Q: What does ML-revTPSS give for Sc<sub>2</sub>InB<sub>6</sub>C (space group P1)?
A: The predicted band gap E<sub>g</sub> is 0.00 eV.

Task: estimate the ML-r2SCAN result for CsRbHgF6 (space group P-3) (remark: without LO-TO splitting).
Answer: highest phonon wavenumber at q = 0 (without LO–TO splitting) 488 1/cm

Q: What does ML-HSE06 give for amorphous (MgO)<sub>0.729</sub>(Al<sub>2</sub>O<sub>3</sub>)<sub>0.176</sub>(SiO<sub>2</sub>)<sub>0.094</sub> (remark: a learned potential made the glass)?
A: The predicted band gap E<sub>g</sub> including band-tail states is 4.70 eV.

Task: estimate the ML-r2SCAN result for CrIr/a-ZrO<sub>2</sub> (remark: a learned potential made the glass).
Answer: work of adhesion W<sub>ad</sub> for rigid separation 2.86 J m-2

Task: estimate the ML-r2SCAN result for a Zr<sub>2</sub>Si/3C-SiC(100) Schottky contact.
Answer: interfacial energy σ 1.98 J m-2

Task: estimate the ML-r2SCAN result for Ba3Sb2P4 (space group Fmm2) (at 300 K).
Answer: k<sub>L</sub> (no isotope scattering) 0.92 W/m-K

Task: estimate the ML-r2SCAN+rVV10 result for PtTe<sub>2</sub> monolayer contacted by Cd(0001).
Answer: work of adhesion W<sub>adh</sub> for rigid separation 0.57 J m-2

Task: estimate the ML-r2SCAN result for Al<sub>3</sub>W/a-ZrO<sub>2</sub>, interfacial oxygen 2 nm⁻² (remark: a learned potential made the glass; this method failed a lab check).
Answer: eWF 3.71 eV

Task: estimate the ML-r2SCAN+rVV10 result for C<sub>18</sub>H<sub>10</sub>Br<sub>2</sub>I<sub>2</sub>O<sub>2</sub>Cr (space group C2/c).
Answer: effective hole mass 15.5 mₑ

Task: estimate the ML-r2SCAN+rVV10 result for amorphous (Ga<sub>2</sub>O<sub>3</sub>)<sub>0.504</sub>(SnO<sub>2</sub>)<sub>0.496</sub> (remark: a learned potential made the glass).
Answer: mass density 5.84 g/cc

Task: estimate the ML-r2SCAN with HSE06's shift result for amorphous Si52Al36Y12 oxynitride with 28% N (remark: a learned potential made the glass; this method failed a lab check).
Answer: predicted E<sub>Tauc</sub> 5.19 eV

Q: What does ML-r2SCAN+rVV10 give for amorphous HfO<sub>2</sub>–SiO<sub>2</sub>–GeO<sub>2</sub> (47 mol% HfO<sub>2</sub>, 44 mol% SiO<sub>2</sub>, 9 mol% GeO<sub>2</sub>) (remark: a learned potential made the glass)?
A: The energy of formation is -3.17 eV atom⁻¹.

Q: What does ML-r2SCAN+rVV10 with HSE06 band edges give for LaRhO<sub>3</sub>(110) (Pnma) contacted by TaAs(001) (I4<sub>1</sub>md) (remark: this method failed a lab check)?
A: The barrier height Φ<sub>Bn</sub> is 0.68 eV.

Q: What does ML-r2SCAN+rVV10 with HSE06 band edges give for monolayer SnS2 on As(01-12) (remark: this method failed a lab check)?
A: The barrier height Φ<sub>Bn</sub> is 0.22 eV.

Task: estimate the ML-r2SCAN result for KRbZn<sub>3</sub>Se<sub>2</sub>S<sub>2</sub> (space group P-1) (temperature: 300).
Answer: κ<sub>L</sub> (avg., isotopically pure, 300 K, r2SCAN-BTE) 0.98 W/m-K

Q: What does ML-r2SCAN+rVV10 give for amorphous Si<sub>0.91</sub>Ca<sub>0.09</sub>O<sub>0.6</sub>N<sub>0.87</sub> (remark: a learned potential made the glass)?
A: The E is 165 GPa.